Crystal & Symmetry & Method & Linear absorption coefficient (direct transitions, 589 nm) [per μm] \\
\hline
C6H11I3N2 & No. 2 & ML-r²SCAN+rVV10 shifted to the HSE06 gap & 0 \\